{"formula": "SrNi", "sg": "P31m, no. 157", "xc": "ML-r²SCAN", "universal anisotropy factor AU": 4}